Surrogate-model predictions

crystal & functional & remark & work of separation [J m-2] \\
\hline
P4/nmm AgLaOS(102) on Fm-3m SrS(100) & estimated r2SCAN+rVV10 & - & 0.64 \\
YPO$_4$ (110) [I4$_1$/amd]/Ba$_3$As$_2$O$_8$ (0001) [R$\bar{3}$m] & estimated r2SCAN+rVV10 & - & 0.71 \\
ZrSi (010) [Cmcm]/Ba$_2$Bi$_2$O$_5$ (100) [P2$_1$/c] & estimated r2SCAN+rVV10 & this method failed a lab check: work of separation & 1.06 \\
TaIrTe$_4$ (001) [Pmn2$_1$]/YSi$_2$ (10$\bar{1}$0) [P6/mmm] & estimated r2SCAN+rVV10 & - & 0.47 \\
VB$_2$ (10$\bar{1}$2) [P6/mmm]/SrZn$_2$As$_2$ (0001) [P$\bar{3}$m1] & estimated r2SCAN+rVV10 & this method failed a lab check: work of separation & 2.08 \\
SrNbO$_3$ (010) [Pnma]/WN (10$\bar{1}$0) [P$\bar{6}$m2] & estimated r2SCAN+rVV10 & - & 2.78 \\
VIr$_3$ (111) [Pm$\bar{3}$m]/InSb (111)A [F$\bar{4}$3m] & estimated r2SCAN+rVV10 & this method failed a lab check: work of separation & 2.51 \\
Fm-3m Pb(111) on Fm-3m Ir(111) & estimated r2SCAN+rVV10 & - & 2.96 \\
InTe (100) [Fm$\bar{3}$m]/Ir (100) [Fm$\bar{3}$m] & estimated r2SCAN+rVV10 & - & 2.39 \\
P63/mmc Sr(10-10) on Pnma MoGe2(001) & estimated r2SCAN+rVV10 & - & 2.26 \\
FePt (100) [P4/mmm]/HfSi$_2$ (010) [Cmcm] & estimated r2SCAN+rVV10 & - & 5.12 \\
P-3m1 ZrTe2(0001) on P-3m1 HfTe2(0001) & estimated r2SCAN+rVV10 & - & 0.35 \\
Ag$_3$Sn (021) [Pmmn]/Zr (10$\bar{1}$1) [P6$_3$/mmc] & estimated r2SCAN+rVV10 & - & 2.83 \\
W (111) [Im$\bar{3}$m]/MgAl$_2$Se$_4$ (0001) [R$\bar{3}$m] & estimated r2SCAN+rVV10 & this method failed a lab check: work of separation & 0.9 \\
NbRu (110) [P4/mmm]/GaN (0001)B [P6$_3$mc] & estimated r2SCAN+rVV10 & this method failed a lab check: work of separation & 3.19 \\
I4/mcm CuAl2(101) on Fd-3m ZnAl2O4(110) & estimated r2SCAN+rVV10 & this method failed a lab check: work of separation & 1.48 \\
Sc(0001) on MoO2(010) (tugarinovite structure) & estimated r2SCAN+rVV10 & this method has passed no lab check, and failed one on pairs that react & 4.09 \\
Pt$_2$Ge$_3$ (100) [Pnma]/ZnGeN$_2$ (100) [Pna2$_1$] & estimated r2SCAN+rVV10 & this method failed a lab check: work of separation & 2.12 \\
K(110) on TaN-ended TaN(11−21) (ε-TaN structure) & estimated r2SCAN+rVV10 & this method has passed no lab check, and failed one on pairs that react & 1 \\
P63/mmc VP(10-10) on Fm-3m AgCl(100) & estimated r2SCAN+rVV10 & this method failed a lab check: work of separation & 0.94 \\
Ni$_2$Ge (101) [Pnma]/Nb$_5$Se$_4$ (110) [I4/m] & estimated r2SCAN+rVV10 & - & 1.91 \\
RuB$_2$ (001) [Pmmn]/Bi$_2$MoO$_6$ (100) [Pca2$_1$] & estimated r2SCAN+rVV10 & this method failed a lab check: work of separation & 1.79 \\
Cr$_3$Si (100) [Pm$\bar{3}$n]/CdTe (110) [F$\bar{4}$3m] & estimated r2SCAN+rVV10 & this method failed a lab check: work of separation & 1.61 \\
MoO$_2$ (10$\bar{1}$) [P2$_1$/c]/MoN (11$\bar{2}$0) [P6$_3$mc] & estimated r2SCAN+rVV10 & - & 2.84 \\